## interface of LaSc0.75Al0.25O3 with Pb0.5Ba0.5TiO3, (001) orientation, at the in-plane lattice constant of SrZr0.5Hf0.5O3
an ML model of a dielectric-dependent hybrid with spin–orbit coupling results
remark: this method failed a lab check
conduction band lineup (Ba0.5Pb0.5TiO3 measured from LaAl0.25Sc0.75O3): -2.86 eV